Estimates, from a fitted model

For each compound: ML-estimated band-gap energy [eV]; ML-estimated thermal conductivity [W/(m K)]; ML-estimated formation enthalpy [eV per atom]; ML-estimated bulk modulus [GPa]
Ni₃P₂S₈ | 1.72, 3.51, -0.42, 28
Cs₂PbI₆ | 1.69, 0.329, -1.05, 11
NaB₂.₇₆Ga₀.₂₄P₂S₁₀ | 3.28, 2.05, -0.57, 19
RbCePrS₄ | 2.17, 1.19, -2.15, 41
Ga₀.₁As₀.₉PPt | 0.58, 11.3, -0.63, 200
Mg₀.₆Zn₂.₄Sb₂ | 0.34, 1.98, -0.21, 49
NbO₀.₈₉P₀.₀₁N₀.₉₉ | 2.09, 8.5, -1.90, 300
Ru₀.₉₅Cr₀.₀₅O₂ | 0.56, 20.4, -1.14, 270
InNi₂AgSe₄ | 0.78, 0.94, -0.39, 62
B₀.₂₈Ga₀.₇₂Sb | 0.73, 11.4, -0.07, 69
CsLuO₂ | 4.64, 2.19, -2.96, 90
Ga2SiS | 1.84, 7.5, -0.41, 70
KYGeSe4 | 2.24, 1.10, -1.29, 24
SnBr₁.₈Cl₀.₂ | 3.29, 0.55, -0.90, 20
In₁.₁Cu₀.₄₈Se₂.₅₂ | 0.97, 2.05, -0.49, 38
Sr₃YbSe₄Cl | 2.21, 1.36, -2.31, 47
InP₀.₉Sb₀.₁ | 1.12, 14.0, -0.32, 66
Cu₀.₉₈Y₀.₀₂O | 1.33, 5.7, -0.84, 130
In₂VAsO₈ (I4̄m2) | 3.45, 4.91, -1.91, 120
SrYAgSe3 | 2.23, 1.14, -1.71, 51
PtS1.5Se0.5 | 0.86, 23.1, -0.38, 50
Ba₃.₈₄Ca₀.₁₆Sb₃S₈Cl | 2.07, 0.67, -1.48, 32
Sr0.94Ca0.06ZrN2 | 1.68, 5.2, -1.60, 150
BaZn₂PVO₈ | 3.47, 1.58, -2.54, 65